Machine-learning estimates, not calculations

ML-estimated HSE06 gives W on the Hf sublattice immediately neighbouring one Co atom in an interstitial position in monoclinic HfO2 a binding energy (positive if they attract) (between neutral defects) of 0.44 eV.
surrogate HSE06 gives a complex of an indium atom occupying an aluminum site and titanium replacing an aluminum atom in α-Al2O3 a binding energy associated with In_Al(0) + Ti_Al(+1) → In_Al–Ti_Al(+1) of 0.07 eV.